Rh(In) alloy at 650 K by ML-r2SCAN -> free energy of solute segregation to grain boundaries -0.5 eV
Co(Ge) alloy at 600 K by ML-r2SCAN -> free energy of solute segregation to grain boundaries -0.3 eV
Mg in Ru at 650 K by ML-r2SCAN -> free energy of solute segregation to grain boundaries -0.6 eV
W(Sb) alloy at 600 K by ML-r2SCAN -> free energy of solute segregation to grain boundaries -1.8 eV
Rh in Ni at 800 K by ML-r2SCAN -> free energy of solute segregation to grain boundaries -0.2 eV
Cu(Ga) alloy at 850 K by ML-r2SCAN -> free energy of solute segregation to grain boundaries -0.2 eV
Al(As) alloy at 500 K by ML-r2SCAN -> free energy of solute segregation to grain boundaries -0.5 eV
Ni(I) alloy at 700 K by ML-r2SCAN -> free energy of solute segregation to grain boundaries -1.3 eV